Estimated by a model fitted to DFT

## monoclinic ZrO2, Ga atom occupying a Zr site next to a Na atom at an interstitial site
ML-predicted HSE06 results
binding energy (positive if they attract) (between neutral defects): 5.16 eV

## BN (F-43m), S on N's site next to interstitial Cr
ML-predicted HSE06 results
remark: shallow levels aren't counted
+1/0 ionization level above the VBM: 4.29 eV